Surrogate-model predictions

Zr₂Se(010)/CoGe₂(110) interface by estimated r2SCAN+rVV10 → work of separation 3 J/m²
P4/mmm FePt(001) on P63/mcm Zr5Al3C(10-10) by estimated r2SCAN+rVV10 → work of separation 4.6 J/m²
LiBr(100)/ZnO(112̄0) interface by estimated r2SCAN+rVV10 → work of separation 1.2 J/m²
ZnO(101̄0)/GdVO₄(110) interface by estimated r2SCAN+rVV10 → work of separation 1 J/m²